# Learned estimates of DFT results for real and hypothetical materials (not simulated directly)

Y$_{2}$Mn$_{5}$Si$_{4}$ (Fmmm, #69) | ML-r2SCAN | intraband plasma frequency: 1.80 eV
Zr10VBi5 (I422) | ML-r2SCAN | intraband plasma frequency: 1.91 eV
MoRhPd4 (P2/m) | ML-r2SCAN | intraband plasma frequency: 5.13 eV
Zr4NiZn (P4/mcc) | ML-r2SCAN | intraband plasma frequency: 2.65 eV
DyCr$_{2}$Si$_{2}$ (I4/mmm, #139) | ML-r2SCAN | intraband plasma frequency: 3.12 eV
ErRh3C (C2/m, monoclinic) | ML-r2SCAN | intraband plasma frequency: 3.16 eV
Ba2ZnFe (P21/m) | ML-r2SCAN | intraband plasma frequency: 1.58 eV
Sc2CuAl (P4/mmm) | ML-r2SCAN | intraband plasma frequency: 3.98 eV
BaSr$_{7}$Mg$_{4}$Zn$_{14}$Cu$_{2}$Ir$_{16}$ (P$\bar{3}$m1, #164) | ML-r2SCAN | intraband plasma frequency: 2.70 eV
AlSiSn$_{2}$Ir$_{4}$ (P4/mmm, #123) | ML-r2SCAN | intraband plasma frequency: 5.63 eV
LaYTe2 (R-3m) | ML-r2SCAN+rVV10 | intraband plasma frequency: 5.09 eV
K$_{2}$CdGa$_{3}$F$_{12}$ (Pn$\bar{3}$m, #224) | ML-r2SCAN, from the Fermi surface | directionally averaged Drude plasma energy: 2.34 eV
Y$_{3}$Sb$_{7}$C$_{4}$ (I4/mmm, #139) | ML-r2SCAN+rVV10, from the Fermi surface | directionally averaged Drude plasma energy: 4.64 eV
HfTi$_{2}$Mn$_{2}$Zn (P2$_{1}$/m, #11) | ML-r2SCAN | intraband plasma frequency: 2.00 eV
CeTiPt3Rh6Au3 (C2) | ML-r2SCAN | intraband plasma frequency: 3.18 eV
Pd$_{4}$S$_{5}$ (I$\bar{4}$2m, #121) | ML-r2SCAN+rVV10, from the Fermi surface | directionally averaged Drude plasma energy: 1.83 eV